Compound & Space group & System & Theory & Remark & Result \\
\hline
orthorhombic Ca$_2$Au$_3$Sn & Fmmm, No. 69 & - & ML-r2SCAN meta-GGA & - & formation energy -0.72 eV per atom \\
AlGaN$_2$ (10-10)–Zr$_5$Si$_3$ interface & - & - & ML-r2SCAN meta-GGA & - & interface energy 0.75 J/m² \\
LiHI2 & P21/m & - & ML-HSE06, on the structure from r2SCANh & - & electronic permittivity in HSE06 3.49 \\
trigonal C$_{15}$H$_{16}$N$_2$O$_2$ & P3$_1$, No. 144 & at 300 K & ML-r2SCAN meta-GGA & - & isotopically pure lattice thermal conductivity 1.27 W/(m K) \\
trigonal Ba$_{24}$Pt$_3$ZrTi$_{20}$O$_{72}$ & P3m1, No. 156 & - & ML-r2SCAN+rVV10 & - & mean lattice thermal conductivity with one isotope of each element at 300 K by the Boltzmann equation in r2SCAN 2.57 W/(m K) \\
CsHf2I9 & P2/c & (100) surface & ML-r2SCAN+rVV10 & - & surface energy 0.14 J/m² \\
cubic Y$_2$Pt$_3$Se$_6$ & I-43m, No. 217 & - & ML-HSE06 hybrid DFT & - & formation energy -1.14 eV per atom \\
tetragonal ordered Si$_{0.5}$Sn$_{0.5}$Te$_2$ & P4mm, No. 99 & - & ML-r2SCAN+rVV10 & - & bulk modulus 22.0 GPa \\
Cs2Hg3Cl8 & Cm & - & ML-r2SCAN and r2SCAN+rVV10 & - & static dielectric constant 8.8 \\
NaGaThTe3 & P21/m & - & ML-r2SCAN+rVV10 & - & estimated band gap 1.09 eV \\
Al0.0625Ga0.9375Sb/In0.4375Ga0.5625Sb on InAs(001) & - & - & ML-HSE06+SOC & this method failed a lab check & electron barrier from the first layer into the second -0.14 eV \\
tetragonal SrIrPdTe$_2$ & I-4m2, No. 119 & - & ML-r2SCAN meta-GGA & - & estimated band gap 0.00 eV \\
monoclinic Lu$_2$Sb$_2$O(VO$_4$)$_2$(010) surface & P2$_1$/c, No. 14 & - & ML-GGA-PBEsol & - & ionization potential 4.27 eV \\
Ba3Pd & Cmcm & - & ML-r2SCAN+rVV10 & - & shear modulus 6.6 GPa \\
trigonal Mg$_2$Ta$_4$Zn$_2$Cd$_6$Se$_3$O$_{26}$(01-12) surface & P-3m1, No. 164 & - & ML-r2SCAN meta-GGA & - & ionization potential 6.21 eV \\
tetragonal Y$_2$Zn$_2$S$_5$ & P-4m2, No. 115 & S vacancy, in the growth that favours it most & ML-r2SCAN+rVV10 with HSE06 band edges & further charges may be stable & formation energy with Fermi level in mid gap 0.30 eV \\